Machine-learning estimates, not calculations

We ran ML-estimated r2SCAN+rVV10 on P6322 Ni3N(0001) on Fm-3m Pd(100) and found that its work of separation is 3.97 J m-2.
When a film of Be(0001) on Mo2N(101) is calculated with ML-estimated r2SCAN+rVV10 (remark: this method has passed no lab check, and failed one on pairs that react), the work of separation is 3.44 J m-2.
We ran ML-estimated r2SCAN+rVV10 on I41md TaP(103) on I4/mmm HfH2(101) and found that its work of separation is 2.51 J m-2.
We ran ML-estimated r2SCAN+rVV10 on In(101) [I4/mmm]/CuInS2(101) [I-42d] (remark: this method failed a lab check: work of separation) and found that its work of separation is 0.83 J m-2.
When As(0001) [R-3m]/Ta2AlC(0001) [P6_3/mmc] is calculated with ML-estimated r2SCAN+rVV10, the work of separation is 2.38 J m-2.
When CuInTe2(110) [I-42d]/ThSe2(101) [Pnma] is calculated with ML-estimated r2SCAN+rVV10, the work of separation is 0.56 J m-2.
We ran ML-estimated r2SCAN+rVV10 on Ti5Si3(10-10) [P6_3/mcm]/TaAs(103) [I4_1md] and found that its work of separation is 3.34 J m-2.
We ran ML-estimated r2SCAN+rVV10 on NiCl2(0001) [R-3m]/KZnF3(100) [Pm-3m] and found that its work of separation is 0.36 J m-2.